Rough figures, taken from calculations and perturbed at random

Calculations on C in place of one O atom next to a Si_Hf substitution in o-HfO2 (Pca21) with approximate HSE06 (remark: the host may rearrange around C_O–Si_Hf(+6); C_O–Si_Hf(+6) may not be converged) yield a thermodynamic charge transition level (+6/+4) from the valence band of 2.33 eV.